Estimates for ideal, clean interfaces

ML-predicted r2SCAN+rVV10 predicts that the pyrite-type PtAs2(110)/orthorhombic Sr3Sn2O7(100) interface has a work of separation of 0.66 J/m².

ML-predicted r2SCAN+rVV10 predicts that the tetragonal TiAl3(001)/tetragonal ZrH2(112) interface has a work of separation of 2.47 J/m².

ML-predicted r2SCAN+rVV10 predicts that the monoclinic LuNbO4(110)/cubic CdTe(110) interface has a work of separation of 0.45 J/m².

ML-predicted r2SCAN+rVV10 gives the tetragonal Sn(110)/cubic ZrIr3(111) interface a work of separation of 3.21 J/m².

ML-predicted r2SCAN+rVV10 gives Pm-3m BaSnO3(110) on Pm-3m Ca3BiN(110) a work of separation of 1.2 J/m².

ML-predicted r2SCAN+rVV10 predicts that the fcc Pt(100)/orthorhombic OsP2(101) interface (remark: this method failed a lab check: work of separation) has a work of separation of 3.73 J/m².

ML-predicted r2SCAN+rVV10 gives the fcc Pt(111)/orthorhombic PbO(100) interface (remark: this method failed a lab check: work of separation) a work of separation of 1.11 J/m².

ML-predicted r2SCAN+rVV10 predicts that P6/mmm LaCu2(0001) on Fm-3m Na2Se(111) (remark: this method failed a lab check: work of separation) has a work of separation of 0.58 J/m².

ML-predicted r2SCAN+rVV10 gives the hexagonal Hf5Si3(10-10)/tetragonal Dy2O2Te(103) interface (remark: this method failed a lab check: work of separation) a work of separation of 2.24 J/m².

ML-predicted r2SCAN+rVV10 predicts that the orthorhombic FeB(210)/TaN(10-10) (P-6m2) interface has a work of separation of 2.22 J/m².

ML-predicted r2SCAN+rVV10 gives the monoclinic In6S7(001)/trigonal SrMg2N2(10-11) interface a work of separation of 0.5 J/m².

ML-predicted r2SCAN+rVV10 predicts that the rhombohedral InSe(0001)/hexagonal BeO(0001)A interface has a work of separation of 0.29 J/m².